Surrogate-model predictions

crystal; case; functional; remark; result
beta-trisilicon tetranitride; complex of silver incorporated on the silicon sublattice and oxygen incorporated on the nitrogen sublattice (Ag_Si–O_N); ML-estimated HSE06; shallow levels aren't counted; acceptor level (0/-1) above Ev 1.47 eV
diamond-cubic elemental silicon; hafnium interstitial migration, 2+ charge state; ML-r2SCAN; -; migration barrier 1.83 eV